Rough figures, taken from calculations and perturbed at random.

What does approximate r2SCAN+rVV10 with HSE06 band edges give for the conduction offset (film less substrate) of orthorhombic Sr$_{2}$Ta$_{2}$O$_{7}$ (010) grown on cubic CuBr (110)? -0.49 eV.
Entry for Te in place of Ge or Si at the interface of Ge on Si(001) (0.84×10¹⁴ per cm²): approximate r2SCAN meta-GGA segregation energy (from the interior of Si) = about 0.01 eV.
When the 2D heterostructure HfNI/PtSTe (remark: this method failed a lab check: barrier for holes) is treated with approximate r2SCAN+rVV10 with HSE06 band edges, the hole barrier from the lower sheet into the upper is about 0.60 eV.
The conduction band offset (Si0.5Ge0.5 less Ge) that approximate HSE06 hybrid DFT assigns to the interface of Si$_{0.5}$Ge$_{0.5}$ grown on (001) germanium (remark: the alloy is an ordered stand-in) is -0.29 eV.
The approximate HSE06 hybrid DFT functional places the binding energy (positive if they attract) (between neutral defects) for fluorine on the oxygen site paired with aluminum on the hafnium site (FO–AlHf) in ordered Hf$_{0.5}$Zr$_{0.5}$O$_{2}$ (Pc, #7, ordered alloy structure) at 4.98 eV.
Within the approximate PBE0 approximation, the binding energy (positive if they attract) (Al_Zr(-1) + Ta_Hf(-4) → Al_Zr–Ta_Hf(-5)) for tantalum on the hafnium site paired with aluminum on the zirconium site (TaHf–AlZr) in ordered Hf$_{0.5}$Zr$_{0.5}$O$_{2}$ (Pc, #7, ordered alloy structure) (remark: some electrons of Al_Zr–Ta_Hf(-5) may be the host's own; Al_Zr–Ta_Hf(-5) may not be converged; some electrons of Ta_Hf(-4) may be the host's own) takes the value -0.53 eV.
The approximate HSE06 hybrid DFT number for the binding energy (positive if they attract) (between neutral defects) of yttrium on the hafnium site paired with tantalum on the hafnium site (YHf–TaHf) in monoclinic HfO$_{2}$ is about 4.15 eV.
The approximate r2SCAN meta-GGA data give the upper bound on the migration barrier (in all three dimensions) for Au$_\text{i}$ migration in FOY (R-3m, #166, rhombohedral, charge state -1) (remark: In r2SCAN a form with the displaced host atom further from the guest, or the host further rearranged, lies up to 0.4 eV below the lowest compact form) as about 2.41 eV.
Density functional theory with approximate r2SCAN meta-GGA puts the free energy of segregation to grain boundaries for the Ti(Au) alloy at 850 K at about -0.5 eV.
Within the approximate r2SCAN meta-GGA approximation, the partition energy (inside Ge less inside Si) for a substitutional Tl impurity (Ge or Si site) at the Ge-on-Si(110) interface (1.59×10¹⁴/cm²) takes the value about -0.36 eV.
This section concerns 1L HfS$_{2}$ contacted by Re (10-10) (remark: the sheet didn't stay whole), whose unrelaxed work of separation in approximate r2SCAN+rVV10 is about 2.05 J/m².
The approximate r2SCAN meta-GGA functional places the activation energy of diffusion for V$_\text{W}$-mediated Si$_\text{W}$ diffusion in W (Im-3m, #229, bcc) at about 5.6 eV.
The short answer is that the approximate r2SCAN with HSE06 band edges hole barrier for a ScGa/AlGaAs$_{2}$ (110) stack (remark: this method failed its lab check) is 1.34 eV.
Note that the approximate HSE06 hybrid DFT metastable transition level below conduction band (-1/-2) for the hydrogen interstitial paired with aluminum on the silicon site (H$_\text{i}$–Al$_\text{Si}$) in β-N$_{4}$Si$_{3}$ (P6$_{3}$/m, #176) is 2.9 eV.
The entry for the Al(Pd) alloy at 650 K records the approximate r2SCAN meta-GGA segregation energy at the deepest site as about -0.5 eV.
[approximate HSE06 + SOC] The hole barrier from the first layer into the second for the interface of In$_{0.6875}$Al$_{0.3125}$As$_{0.9375}$P$_{0.0625}$ with In$_{0.5}$Ga$_{0.5}$As$_{0.6875}$Sb$_{0.3125}$ (substrate: InP(110)) is -0.6 eV.
Note that the approximate HSE06 hybrid DFT metastable transition level below conduction band (0/-1) for yttrium on the hafnium site paired with aluminum on the zirconium site (YHf–AlZr) in ordered Hf$_{0.5}$Zr$_{0.5}$O$_{2}$ (Pc, #7, ordered alloy structure) is 3.83 eV.
